Machine-learning estimates for real and hypothetical materials (not calculations).

We ran ML-r2SCAN meta-GGA on Ni₄Ga₄ZnMg₆Ba (F4̄3m) and found that its plasma frequency ωp is 3.68 eV.